Be on c-BN(110) | ML-r2SCAN | interfacial energy 3.18 J/m^2
LaCu₂/Ga₂AsSb(001) stack | ML-r2SCAN | interfacial energy -1.27 J/m^2
Er₃Si₅/aluminum nitride (101̄0) stack | ML-r2SCAN | interfacial energy 1.33 J/m^2
Sc₃RuC₄/zinc telluride (001) stack | ML-r2SCAN | interfacial energy -0.22 J/m^2
thulium/CdZnTe₂(001) stack | ML-r2SCAN | interfacial energy -1.80 J/m^2
nickel monoaluminide/silicon(110) stack | ML-r2SCAN | interfacial energy 1.00 J/m^2
Nb₃Pb/germanium(100) stack | ML-r2SCAN | interfacial energy 0.45 J/m^2
La₂Sn₅/AlGaSb₂(110) stack | ML-r2SCAN | interfacial energy 0.13 J/m^2
Ti₃Pt₅/InAlP₂(001) stack | ML-r2SCAN | interfacial energy 0.72 J/m^2
TaPt2 on ZnS(001) | ML-r2SCAN | interfacial energy 1.50 J/m^2
RhIn/gallium arsenide (110) stack | ML-r2SCAN | interfacial energy 0.82 J/m^2
trivanadium silicide/indium arsenide (100) stack | ML-r2SCAN | interfacial energy 0.80 J/m^2
titanium aluminide/4H-SiC(0001) stack | ML-r2SCAN | interfacial energy 0.79 J/m^2
TaNi₂/silicon(111) stack, with segregated Mo | ML-r2SCAN | interfacial energy 0.14 J/m^2
IrSn on AlN(10-10) | ML-r2SCAN | interfacial energy 2.27 J/m^2
Er₂Pt/F-terminated diamond(110) stack | ML-r2SCAN | interfacial energy -4.92 J/m^2